ML-r2SCAN predicts that the Ga_Hf + Hf_Ga antisite pair in Hf3Ga10 in #194 (charge: 0) has a defect formation energy E_form of a closely spaced antisite pair of 1.81 eV.

ML-r2SCAN predicts that the Zr_Zn + Zn_Zr antisite pair in ZnZrSe3 in #15 (charge: 0) has a defect formation energy E_form of a closely spaced antisite pair of 1.51 eV.

ML-r2SCAN+rVV10 gives the Sr_Li + Li_Sr antisite pair in Li2SrS2 in #164 (charge: 0) a defect formation energy E_form of a closely spaced antisite pair of 2.69 eV.

ML-r2SCAN predicts that the Al_Ba + Ba_Al antisite pair in BaAl4O7 in #15 (charge: 0) has a defect formation energy E_form of a closely spaced antisite pair of 5.66 eV.

ML-r2SCAN predicts that the W_Ge + Ge_W antisite pair in Ge23WN32 in #166 (charge: 0) has a defect formation energy E_form of a closely spaced antisite pair of 0.25 eV.

ML-r2SCAN gives the B_Co + Co_B antisite pair in Fe2CoB2 in #65 (charge: 0) a defect formation energy E_form of a closely spaced antisite pair of 2.92 eV.

ML-r2SCAN predicts that Co and Ti on each other's sites in TiCo12 in I4/mmm (charge: 0) has a defect formation energy E_form of a closely spaced antisite pair of 0.59 eV.

ML-r2SCAN gives Cu and Pd on each other's sites in PdCu4P3 in P4/nmm (charge: 0) a defect formation energy E_form of a closely spaced antisite pair of 0.23 eV.

ML-r2SCAN predicts that the Co_Sc + Sc_Co antisite pair in ScCo2Pt in #69 (charge: 0) has a defect formation energy E_form of a closely spaced antisite pair of 1.48 eV.

ML-r2SCAN predicts that Ge and Mn on each other's sites in Mn5Ge3 in P63/mcm (charge: 0) has a defect formation energy E_form of a closely spaced antisite pair of 2.18 eV.

ML-r2SCAN predicts that the In_Rh + Rh_In antisite pair in Er3In3AgRh in #115 (charge: 0) has a defect formation energy E_form of a closely spaced antisite pair of 0.96 eV.

ML-r2SCAN predicts that Co and Ru on each other's sites in Al2Fe4Co7Ru9 in P4/nmm (charge: 0) has a defect formation energy E_form of a closely spaced antisite pair of -0.27 eV.

ML-r2SCAN predicts that the Ti_Ta + Ta_Ti antisite pair in TiTaB4 in #119 (charge: 0) has a defect formation energy E_form of a closely spaced antisite pair of -0.01 eV.

ML-r2SCAN predicts that Ge and Sr on each other's sites in Sr2GeO4 in P21/c (charge: 0) has a defect formation energy E_form of a closely spaced antisite pair of 6.15 eV.

ML-r2SCAN gives Si and Ag on each other's sites in Ru2AgSi in Fm-3m (charge: 0) a defect formation energy E_form of a closely spaced antisite pair of 0.43 eV.

ML-r2SCAN gives the P_Ni + Ni_P antisite pair in UNi2P2 in #129 (charge: 0) a defect formation energy E_form of a closely spaced antisite pair of 2.33 eV.

ML-r2SCAN predicts that the Ag_As + As_Ag antisite pair in SrAg4As2 in #166 (charge: 0) has a defect formation energy E_form of a closely spaced antisite pair of 1.68 eV.

ML-r2SCAN gives the Al_Be + Be_Al antisite pair in BeAlGeN3 in #9 (charge: 0) a defect formation energy E_form of a closely spaced antisite pair of 0.32 eV.

ML-r2SCAN predicts that Er and Zr on each other's sites in ErZrMnIr in F-43m (charge: 0) has a defect formation energy E_form of a closely spaced antisite pair of -0.06 eV.

ML-r2SCAN+U predicts that the Pt_Te + Te_Pt antisite pair in PtAuTeO6 in #15 (charge: 0) has a defect formation energy E_form of a closely spaced antisite pair of 0.62 eV.

ML-r2SCAN predicts that the Mg_Ga + Ga_Mg antisite pair in SrMg4Ga in #63 (charge: 0) has a defect formation energy E_form of a closely spaced antisite pair of 0.47 eV.

ML-r2SCAN gives the C_Pb + Pb_C antisite pair in Pb(CO3)2 in #205 (charge: 0) a defect formation energy E_form of a closely spaced antisite pair of 5.03 eV.

ML-r2SCAN gives Ge and Sn on each other's sites in Zn2SnGeP4 in I-4 (charge: 0) a defect formation energy E_form of a closely spaced antisite pair of 0.03 eV.

ML-r2SCAN gives Nb and Ge on each other's sites in Nb3Ge5 in I4/mcm (charge: 0) a defect formation energy E_form of a closely spaced antisite pair of 3.16 eV.